Estimated by a model fitted to DFT

ML-predicted r2SCAN+rVV10 predicts that PdGe(101) on Ti<sub>2</sub>O(01-11) has an interface separation energy of 2.84 J/m². ML-predicted r2SCAN+rVV10 predicts that TlSbTe<sub>2</sub>(10-14) on CaF<sub>2</sub>(110) has an interface separation energy of 0.3 J/m².